Output of a DFT surrogate for real and hypothetical materials:

[ML-r2SCAN shifted to the HSE06 gap] LiH₃As₂O₇ (C2/m, monoclinic): onset of direct absorption at 10 per μm = 6.82 eV
[ML-r2SCAN shifted to the HSE06 gap] Y2SiFeO8 (C2): onset of direct absorption at 10 per μm = 2.99 eV
[ML-r2SCAN+rVV10 shifted to the HSE06 gap] C₁₁H₁₄N₄O₂ (P1, triclinic): onset of direct absorption at 10 per μm = 4.99 eV
[ML-r2SCAN+U shifted to the HSE06 gap] LiCrSi₂O₆ (P2₁/c, monoclinic): onset of direct absorption at 10 per μm = 6.27 eV
[ML-r2SCAN+rVV10 shifted to the HSE06 gap] Ba₂BiTlS₅ (Cmc2₁, orthorhombic): onset of direct absorption at 10 per μm = 2.69 eV
[ML-r2SCAN shifted to the HSE06 gap] HfMo6S8 (P-1): onset of direct absorption at 10 per μm = 1.69 eV
[ML-r2SCAN+rVV10 shifted to the HSE06 gap] RaSrBr4 (R-3m): onset of direct absorption at 10 per μm = 6.45 eV
[ML-r2SCAN shifted to the HSE06 gap] K8Tl10Bi12Se15 (P21/c): onset of direct absorption at 10 per μm = 1.66 eV
[ML-r2SCAN shifted to the HSE06 gap] Sr₃CrN₃ (Cmcm, orthorhombic): onset of direct absorption at 10 per μm = 1.80 eV
[ML-r2SCAN shifted to the HSE06 gap] RbNa₂As (Pmmn, orthorhombic): onset of direct absorption at 10 per μm = 2.13 eV
[ML-r2SCAN+rVV10 shifted to the HSE06 gap] Cd₂Si₂SbP₃ (C2, monoclinic): onset of direct absorption at 10 per μm = 2.59 eV
[ML-r2SCAN+rVV10 shifted to the HSE06 gap] SrSnScTe₂As (Cmcm, orthorhombic): onset of direct absorption at 10 per μm = 1.80 eV
[ML-r2SCAN+rVV10 shifted to the HSE06 gap] C₁₁H₈N₂S (P2₁, monoclinic): onset of direct absorption at 10 per μm = 3.69 eV
[ML-r2SCAN shifted to the HSE06 gap] Ag3KIrO4 (C2/c): onset of direct absorption at 10 per μm = 2.09 eV
[ML-r2SCAN shifted to the HSE06 gap] Mg3ZrAs2N6 (C2/m): onset of direct absorption at 10 per μm = 3.72 eV
[ML-r2SCAN shifted to the HSE06 gap] Cs₂Rb₄Ca₂MgO₆ (P2₁/c, monoclinic): onset of direct absorption at 10 per μm = 4.59 eV
[ML-r2SCAN shifted to the HSE06 gap] CsAgAlF6 (Pnma): onset of direct absorption at 10 per μm = 2.94 eV
[ML-r2SCAN+U shifted to the HSE06 gap] CsHoW₂O₇ (Pbcn, orthorhombic): onset of direct absorption at 10 per μm = 2.66 eV
[ML-r2SCAN shifted to the HSE06 gap] CsLa₅S₈ (C2/m, monoclinic): onset of direct absorption at 10 per μm = 3.72 eV
[ML-r2SCAN shifted to the HSE06 gap] Rb₄Mg₃F₁₀ (I4/mmm, tetragonal): onset of direct absorption at 10 per μm = 9.83 eV
[ML-r2SCAN shifted to the HSE06 gap] La₄TiNbCrWN₁₀ (Pbca, orthorhombic): onset of direct absorption at 10 per μm = 1.86 eV
[ML-r2SCAN shifted to the HSE06 gap] SrNbCdGaO₆ (C2/m, monoclinic): onset of direct absorption at 10 per μm = 5.00 eV
[ML-r2SCAN shifted to the HSE06 gap] K₂UMn₃VS₇ (C2/m, monoclinic): onset of direct absorption at 10 per μm = 2.86 eV
[ML-r2SCAN shifted to the HSE06 gap] BTiTaO₆ (C2, monoclinic): onset of direct absorption at 10 per μm = 4.71 eV
[ML-r2SCAN+rVV10 shifted to the HSE06 gap] Rb₃NaBr₄ (P1̄, triclinic): onset of direct absorption at 10 per μm = 6.19 eV
[ML-r2SCAN+rVV10 shifted to the HSE06 gap] Si₆H₁₄Cl₂MnN₂O₄ (P2₁, monoclinic): onset of direct absorption at 10 per μm = 7.24 eV
[ML-r2SCAN shifted to the HSE06 gap] NaMgGaSe₃ (C2/c, monoclinic): onset of direct absorption at 10 per μm = 3.57 eV
[ML-r2SCAN+rVV10 shifted to the HSE06 gap] Rb₂GeTeS₂ (C2/m, monoclinic): onset of direct absorption at 10 per μm = 3.40 eV
[ML-r2SCAN+rVV10 shifted to the HSE06 gap] TlZn₁₂Ga₃S₁₆Cl₄ (P2₁, monoclinic): onset of direct absorption at 10 per μm = 3.72 eV
[ML-r2SCAN shifted to the HSE06 gap] Cd₂TeS₄ (Fdd2, orthorhombic): onset of direct absorption at 10 per μm = 2.56 eV
[ML-r2SCAN+rVV10 shifted to the HSE06 gap] K5BrCl4 (R-3m): onset of direct absorption at 10 per μm = 6.98 eV
[ML-r2SCAN+rVV10 shifted to the HSE06 gap] CsUH₂Br₈ (P1̄, triclinic): onset of direct absorption at 10 per μm = 3.92 eV